Machine-learning estimates, not calculations

We ran surrogate hybrid DFT (HSE06) on the complex formed by F replacing C and Be replacing C in 4H-carborundum and found that its binding energy (positive if they attract) (Be_C(-2) + F_C(+1) → Be_C–F_C(-1)) is 1.93 eV.
When the complex formed by a Co interstitial and Zr replacing Hf in m-hafnium(IV) oxide is calculated with surrogate hybrid DFT (HSE06) (remark: shallow levels aren't counted), the transition level above valence band (+1/0) is 4.05 eV.